La1 Li1 Mn1 O4 Pt1 (space group #1), (112)-oriented surface, from the bulk band edges
functional: ML-HSE06
IP: 4.92 eV

PdH2Cr4O14 (space group P21/c), (100) surface, from the bulk band edges
functional: ML-r2SCAN+rVV10
IP: 7.52 eV

K2MgZrMo4O16 (space group C2/m), (31-1) surface, from the bulk band edges
functional: ML-r2SCAN
IP: 8.08 eV

Al1 Sb1 Se2 Zn2 (space group #44), (100)-oriented surface, from the bulk band edges
functional: ML-r2SCAN
IP: 5.30 eV

Ba1 La2 O10 Si3 (space group #11), (203̄)-oriented surface, from the bulk band edges
functional: ML-HSE06
IP: 7.21 eV

Mn3V3GeO12 (space group C2/m), (001) surface, from the bulk band edges
functional: ML-HSE06
IP: 6.64 eV

Cd8 Na6 O11 (space group #2), (101̄)-oriented surface, from the bulk band edges
functional: ML-r2SCAN
IP: 4.18 eV

CaBiZnVO6 (space group Ama2), (010) surface, from the bulk band edges
functional: ML-HSE06
IP: 7.79 eV

As1 Ba1 Sb1 Sr1 Zn1 (space group #36), (010)-oriented surface, from the bulk band edges
functional: ML-r2SCAN+rVV10
IP: 2.28 eV

Zr2CeO6 (space group P-1), (201) surface, from the bulk band edges
functional: ML-r2SCAN+U
IP: 6.97 eV

Cl6 Li2 Tc1 (space group #148), (123̄2)-oriented surface, from the bulk band edges
functional: ML-HSE06
IP: 8.21 eV

thorium titanate (ThTi₂O₆) (space group #15), (111)-oriented surface, from the bulk band edges
functional: ML-r2SCAN
IP: 7.21 eV